Machine-learning estimates, not calculations

With ML-HSE06, we obtain for a single Be interstitial with one F atom in an interstitial position as its nearest neighbour in α-quartz SiO2 a neutral complex dissociation energy of 3.86 eV.

With ML-estimated HSE06, we obtain for Mg on Si's site next to a vacancy of Si in zinc-blende SiGe [F-43m] (an ordered alloy) an association energy for Mg_Si(-1) + v_Si(0) → Mg_Si–v_Si(-1) of 0.83 eV.